{"formula": "Zr3Sn/HfO2, with 2 interfacial O atoms per nm²", "xc": "ML-DFT (r2SCAN)", "remark": "a learned potential made the glass", "unrelaxed work of adhesion [J/m2]": 3.34}
{"formula": "NbSi3/SiO2", "xc": "ML-DFT (r2SCAN)", "remark": "a learned potential made the glass", "unrelaxed work of adhesion [J/m2]": 0.53}
{"formula": "crystalline Y/ZrO2, with 2 interfacial O atoms per nm²", "xc": "ML-DFT (r2SCAN)", "remark": "a learned potential made the glass", "unrelaxed work of adhesion [J/m2]": 5.12}
{"formula": "crystalline W3MoN4/SiO2", "xc": "ML-DFT (r2SCAN)", "remark": "a learned potential made the glass", "unrelaxed work of adhesion [J/m2]": 0.67}
{"formula": "crystalline Au3Pt/HfO2, with 7 interfacial O atoms per nm²", "xc": "ML-DFT (r2SCAN)", "remark": "a learned potential made the glass", "unrelaxed work of adhesion [J/m2]": 2.34}
{"formula": "crystalline V3AlN4/HfO2", "xc": "ML-DFT (r2SCAN)", "remark": "a learned potential made the glass", "unrelaxed work of adhesion [J/m2]": 1.98}
{"formula": "AlIn/Al2O3", "xc": "ML-DFT (r2SCAN)", "remark": "a learned potential made the glass", "unrelaxed work of adhesion [J/m2]": 1.02}
{"formula": "largely disordered PbRh/ZrO2", "xc": "ML-DFT (r2SCAN)", "remark": "a learned potential made the glass", "unrelaxed work of adhesion [J/m2]": 0.56}